Estimates for ideal, clean interfaces

We ran surrogate r2SCAN+rVV10 on LaMg2 (110) on a MoB2 (10-11) substrate and found that its interfacial work of separation is 3.6 J m-2.

When Nb2C (201) on a LaOBr (001) substrate is calculated with surrogate r2SCAN+rVV10 (remark: this method failed a lab check: work of separation), the interfacial work of separation is 0.5 J m-2.

We ran surrogate r2SCAN+rVV10 on MgGeAs2 (100) on a PdSe2 (001) substrate and found that its interfacial work of separation is 0.4 J m-2.

When monoclinic MoO2 (10-1) on a LaRu2 (110) substrate is calculated with surrogate r2SCAN+rVV10, the interfacial work of separation is 2.4 J m-2.

We ran surrogate r2SCAN+rVV10 on Ni3C (10-14) on a monoclinic HfO2 (11-1) substrate (remark: this method failed a lab check: work of separation) and found that its interfacial work of separation is 1.8 J m-2.

We ran surrogate r2SCAN+rVV10 on BaF2 (111) on a Li3P (10-10) substrate and found that its interfacial work of separation is 0.7 J m-2.

We ran surrogate r2SCAN+rVV10 on MnPt (110) on a PdSe (100) substrate (remark: this method failed a lab check: work of separation) and found that its interfacial work of separation is 2.3 J m-2.

We ran surrogate r2SCAN+rVV10 on I4/mcm CoSn2(100) on P63/mmc Sm(0001) and found that its interfacial work of separation is 2.5 J m-2.

When MoSi2 (101) on a Si3Ge (210) [diamond structure (310)] substrate is calculated with surrogate r2SCAN+rVV10 (remark: this method failed a lab check: work of separation), the interfacial work of separation is 2.4 J m-2.

When Fm-3m NiSi2(111) on P-3m1 MgI2(0001) is calculated with surrogate r2SCAN+rVV10 (remark: this method failed a lab check: work of separation), the interfacial work of separation is 0.3 J m-2.

We ran surrogate r2SCAN+rVV10 on Pm-3m LaCd(110) on Fd-3m LaRh2(100) and found that its interfacial work of separation is 2.8 J m-2.

When CaCN2 (01-12) on a cubic ZnS (100) substrate is calculated with surrogate r2SCAN+rVV10, the interfacial work of separation is 0.8 J m-2.

When a Ce (111) coating on Zr-ended orthorhombic perovskite-type SrZrO3 (010) is calculated with surrogate r2SCAN+rVV10 (remark: this method failed a lab check: a work of adhesion's change between two substrates), the interfacial work of separation is 1.7 J m-2.

We ran surrogate r2SCAN+rVV10 on V2B3 (010) on a HoHg (100) substrate and found that its interfacial work of separation is 3.3 J m-2.

We ran surrogate r2SCAN+rVV10 on MnBi (10-10) on a ZrMo2 (110) substrate and found that its interfacial work of separation is 2.6 J m-2.

We ran surrogate r2SCAN+rVV10 on TiSi2 (111) (Fddd) on a Ni (100) substrate and found that its interfacial work of separation is 4.5 J m-2.

We ran surrogate r2SCAN+rVV10 on LiTl (111) on a CaCd2Sb2 (10-11) substrate (remark: this method failed a lab check: work of separation) and found that its interfacial work of separation is 0.9 J m-2.

When Li2S (111) on a RbYS2 (0001) substrate is calculated with surrogate r2SCAN+rVV10, the interfacial work of separation is 0.2 J m-2.

We ran surrogate r2SCAN+rVV10 on hexagonal GaN (11-20) on a cubic C (111) substrate and found that its interfacial work of separation is 3.7 J m-2.

When FeAl3Si2 (001) on a ZrC (100) substrate is calculated with surrogate r2SCAN+rVV10, the interfacial work of separation is 2.4 J m-2.

We ran surrogate r2SCAN+rVV10 on Rh (110) on a Co2FeAl (110) substrate and found that its interfacial work of separation is 4.3 J m-2.

When VB2 (10-11) on a SrAgP (0001) substrate is calculated with surrogate r2SCAN+rVV10 (remark: this method failed a lab check: work of separation), the interfacial work of separation is 1.7 J m-2.

When FePt (100) on a NbAs (001) substrate is calculated with surrogate r2SCAN+rVV10, the interfacial work of separation is 4.5 J m-2.

When WC (10-11) on a NbB (111) substrate is calculated with surrogate r2SCAN+rVV10, the interfacial work of separation is 5.7 J m-2.

When FeRh (110) on an Ag (111) substrate is calculated with surrogate r2SCAN+rVV10, the interfacial work of separation is 2.6 J m-2.

When ScRh3 (100) on a Xe (111) substrate is calculated with surrogate r2SCAN+rVV10 (remark: this method failed a lab check: work of separation), the interfacial work of separation is 0.3 J m-2.

We ran surrogate r2SCAN+rVV10 on TbMg (100) on an InPO4 (011) substrate (remark: this method failed a lab check: work of separation) and found that its interfacial work of separation is 3.8 J m-2.

When Y2BiO2 (103) on a LaScO3 (100) substrate is calculated with surrogate r2SCAN+rVV10 (remark: this method failed a lab check: work of separation), the interfacial work of separation is 1.4 J m-2.

We ran surrogate r2SCAN+rVV10 on MoP (0001) on a TaSi2 (0001) substrate and found that its interfacial work of separation is 5.2 J m-2.

We ran surrogate r2SCAN+rVV10 on V3B4 (001) on a BAs (110) substrate (remark: this method failed a lab check: work of separation) and found that its interfacial work of separation is 2.9 J m-2.

We ran surrogate r2SCAN+rVV10 on ZrB2 (10-11) on a NbTe4 (100) substrate and found that its interfacial work of separation is 1.2 J m-2.

When LaMg2 (100) on a TiSe2 (0001) substrate is calculated with surrogate r2SCAN+rVV10, the interfacial work of separation is 1.7 J m-2.